Output of a DFT surrogate for real and hypothetical materials (not first-principles results):

Ti15ZrO32 [P1]
functional: ML-r2SCAN meta-GGA
cohesive energy: 6.8 eV/atom

Ba3LaInSe6 [R-3c]
functional: ML-r²SCAN+rVV10
transverse sound speed: 2.1 km/s

Li2Ni4PtSn3 [P-4m2]
functional: ML-r2SCAN meta-GGA
width of hyperbolic range: 0.00 eV

InGaAu2Al2 [P-3m1]
functional: ML-r2SCAN meta-GGA
elastic constant (C11): 144 GPa

RbSnBrF2 [P2_1/m]
functional: ML-r2SCAN meta-GGA
distance to the next valence band: 0.24 eV

CsIr4Ge3 [P4/mmm]
functional: ML-r2SCAN meta-GGA
states at Fermi level with spin-orbit coupling: 0.35 per eV per atom

Sr2LaY2Th4Zr3 [R3m]
functional: ML-r2SCAN meta-GGA
elastic constant (C33): 66 GPa

V4Ga5B6AsC2 [P-6m2]
functional: ML-r2SCAN meta-GGA
interband ε2 (0.75 eV): 34

SmBi2O4Br [P4/mmm], substitutional selenium on the bromine site (Se_{Br})
functional: ML-r²SCAN, against HSE06's band edges
remark: 4f levels left out
defect's deepest level, from the nearer band edge: 0.9 eV

melt-quenched amorphous 88SiO2-12GeO2 (mol%)
functional: ML-r²SCAN with HSE06's shift
remark: a learned potential made the glass; this method failed a lab check
refractive index at 633 nm: 1.48

Li3PSe3C [Cm]
functional: ML-r2SCAN meta-GGA
electron Frohlich coupling: 1.0

Mg5Ag4Al4 [I4/m]
functional: ML-r2SCAN meta-GGA
interband ε2 (1 eV): 59